These calculated values have been blurred a little, so none is exact

litharge-type SnO, interstitial S atom in charge state 0; approximate HSE06; kinetic barrier to long-range diffusion (within the (0 0 1) plane) 1.04 eV